Calculated results with some random noise added

- α-Al2O3, interstitial H atom [-1]: approximate r2SCAN migration energy (in all three dimensions) 1.91 eV
- 4H-SiC, complex of a V_Si vacancy and a vacant Si site: approximate HSE06 (remark: v_Si–v_Si(-4) can rearrange into a lower defect; v_Si–v_Si(-4) may not be converged; v_Si(-4) may not be converged; v_Si can rearrange into a lower defect) binding energy with the Fermi level at the conduction band's bottom -2.26 eV
- HfO2 [Pca21], nearest-neighbor pair of a H interstitial and C substituting for O: approximate HSE06 (remark: the host may rearrange around C_O–H_i(+7); C_O–H_i(+7) may not be converged; C_O–H_i(+5) may not be converged) +7/+5 transition level relative to the CBM (downward) 4.81 eV
- monoclinic ZrO2, nearest-neighbor pair of a Si_Zr substitution and Hf in place of one Zr atom: approximate HSE06 +1/0 thermodynamic level (from VBM) 0.76 eV
- β-Ga2O3, complex of a Ge_Ga substitution and tin replacing a gallium atom: approximate HSE06 equilibrium binding energy at the conduction band's bottom 0.16 eV
- wurtzite GaN, Sc on the Ga sublattice adjacent to the Ga_i defect: approximate HSE06 (remark: Sc_Ga–Ga_i(+3) has rearranged away from the named sites; Sc_Ga–Ga_i(+1) has rearranged away from the named sites) transition level for +3/+1 relative to the VBM 2.26 eV
- silicon, Si vacancy: approximate HSE06 (remark: the host may rearrange around v_Si(-2)) ε(-1/-2) referenced to the valence band edge 0.72 eV